Rough figures, taken from calculations and perturbed at random

| Formula | Symmetry | System | Functional | Remark | (0/2−) defect level above the top of the valence band [eV] |
|---|---|---|---|---|---|
| α-quartz SiO2 | P3221 | C on Si's site | approximate DFT-HSE06 | some electrons of C_Si(-2) may be the host's own; the host may rearrange around C_Si(-2) | 8.5 |